Output of a DFT surrogate for materials that may not exist (not first-principles results)

When a-Se0.43Ge0.3As0.27 is calculated with ML-r2SCAN+D3 (remark: a learned potential made the glass), the predicted E_g excluding tail states is 1.4 eV.

We ran ML-r2SCAN+D3 on amorphous Ge20As16Se64 (remark: a learned potential made the glass) and found that its predicted E_g excluding tail states is 1.8 eV.